formula, symmetry, method, remark, result
"amorphous Te-Sb-Si (6 at.% Sb and 3 at.% Si, balance Te)", -, ML-r2SCAN+D3, a learned potential made the glass, per-atom formation energy 0.10 eV atom⁻¹
titanium diselenide/hafnium disulfide monolayer, -, ML-r2SCAN+rVV10 with HSE06 band edges, this method failed a lab check, n-type Schottky barrier 0.58 eV
TiIr3/gallium nitride (0001) contact, -, ML-r2SCAN with HSE06 band edges, this method failed a lab check, n-type Schottky barrier 1.17 eV
CsZnSb(121) surface, #62, ML-r²SCAN, -, surface energy σ 0.24 J m⁻²